Learned estimates of DFT results for possibly hypothetical materials (not simulated directly).

Formula & Space group & Case & Theory & Remark & Transition level above valence band (+1/0) [eV] \\
\hline
La10Se19 & P42/n & Sb on Se's site & ML-hybrid DFT (HSE06) & further charges may be stable & 0.22 \\
orthorhombic Bi$_2$Sr$_2$O$_7$ & Imma & Pb at the Bi position & ML-hybrid DFT (HSE06) & further charges may be stable & 0.57 \\
tetragonal La$_2$Ba$_3$O$_6$ & I4/mmm & In at the La position & ML-r2SCAN with HSE06 band edges & further charges may be stable & 0.54 \\
orthorhombic ordered Ba$_{0.5}$Ca$_{0.5}$Si$_2$ & Pnma & La at the Ca position & ML-r2SCAN with HSE06 band edges & further charges may be stable & 1.18 \\
tetragonal In$_5$AuSe$_8$ & P$\bar{4}$2m & Se-on-Au antisite & ML-r2SCAN+rVV10 with HSE06 band edges & further charges may be stable & 0.59 \\
orthorhombic ordered In$_{0.125}$Ga$_{0.875}$P & Ccce & P-on-In antisite & ML-hybrid DFT (HSE06) & further charges may be stable & 1.22 \\
Sm3O3(PO4) & C2/m & interstitial H & ML-DD-RSH-CAM & further charges may be stable; 4f levels left out & 5.41 \\
tetragonal TmOBr & P4/nmm & Br vacancy & ML-r2SCAN+rVV10 with HSE06 band edges & further charges may be stable; 4f levels left out & 4.33 \\